Crystal  Symmetry  System  Functional  Remark  Result
amorphous Zr38B34N28 (at.%, 2.727 g/cc)  -  -  ML-r2SCAN+rVV10  a learned potential made the glass; the potential biases the coordination  average coordination number Z 5.7
Ti6C5O  C2/m, No. 12  -  ML-r2SCAN+U  -  interconnect figure of merit ρλ 13.8 ×10⁻¹⁶ Ω m²
B19H18N2  P-1, No. 2  -  ML-r2SCAN+rVV10 shifted to the HSE06 gap  -  long-wavelength birefringence 0.068
Er2FeGe2  C2/m, No. 12  -  ML-DFT-r2SCAN  -  electronic DOS at the Fermi energy 0.409 per eV per atom
magnesium molybdate  C2/m, No. 12  Fe at the Mg position, in the growth limit that most favours this defect  ML-r2SCAN with HSE06 band edges  further charges may be stable  formation energy at the VBM for charge state +2 -2.86 eV
Ni3ZnBeO5  Pmna  -  ML-r2SCAN+U  -  E(lowest non-FM order) − E(FM) -62 meV per magnetic atom
Mn  Fm-3m  -  ML-DFT-r2SCAN  -  imaginary dielectric function ε2(633 nm) 10.5
B3Mo10C3  P1, No. 1  -  ML-DFT-r2SCAN  -  elastic stiffness C12 197 GPa
BaMgPdIn5  Imm2, No. 44  -  ML-DFT-r2SCAN  -  bulk modulus of elasticity 49 GPa
C12H8ICuP2  Pc, No. 7  -  ML-r2SCAN+rVV10 shifted to the HSE06 gap  -  long-wavelength birefringence 0.209
SnTeO4  P2_1/c, No. 14  -  ML-r2SCAN+U+rVV10  -  F_vib(600 K) -49 meV/atom
RbNa2VS4  I-42m, No. 121  -  ML-DFT-HSE06  -  αe 24.0 Å³ per formula unit
LaCuSb  F-43m, No. 216  -  ML-DFT-r2SCAN  -  E(lowest non-FM order) − E(FM) 4 meV per magnetic atom
Cs3ZrPo4Te24  P2_12_12_1, No. 19  -  ML-DFT-r2SCAN  -  c-axis hole effective mass 1.56 mₑ
CoMg8  P-62m, No. 189  -  ML-DFT-r2SCAN  -  E(lowest non-FM order) − E(FM) -5 meV per magnetic atom
SmCoO2  R-3m  at 300 K  ML-DFT-r2SCAN  -  percent 4-phonon contribution to τ⁻¹ of heat-carrying phonons 12.0